# ML estimates (not calculations)

Q: What does ML-r²SCAN+U give for the NiAg₂GeO₄(1 0 2̄) surface [P2/m, #10]?
A: The VBM depth below vacuum is 5.3 eV.

Task: estimate the ML-r2SCAN result for the NdRbSe₂(101̄1) surface [R3̄m, #166] (from the bulk band edges) (remark: 4f levels left out).
Answer: VBM depth below vacuum 4.5 eV